Machine-learning estimates, not calculations

1. rhombohedral MoS2(0001) deposited on SrAgP(0001): ML-r²SCAN+rVV10 work of separation 0.83 J/m²
2. Ge2Sb2Te5(0001) deposited on Cs2HgO2(001): ML-r²SCAN+rVV10 work of separation 0.21 J/m²
3. cubic La(100) deposited on Ta2B(001): ML-r²SCAN+rVV10 work of separation 2.96 J/m²
4. Fm-3m KBr(100) on Pnma Cd2GeAs4(001): ML-r²SCAN+rVV10 work of separation 0.23 J/m²
5. MgSiAs2(001) deposited on CsBr(100): ML-r²SCAN+rVV10 work of separation 0.8 J/m²
6. Hf5Si3(0001) deposited on GaGeTe(0001): ML-r²SCAN+rVV10 (remark: this method failed a lab check: work of separation) work of separation 1.81 J/m²
7. ilmenite-type CaSnO3(0001) deposited on ZrSe3(001): ML-r²SCAN+rVV10 work of separation 0.42 J/m²
8. Zr(0001) on a HfSi2(101) substrate: ML-r²SCAN+rVV10 (remark: this method has passed no lab check, and failed one on pairs that react) work of separation 3.46 J/m²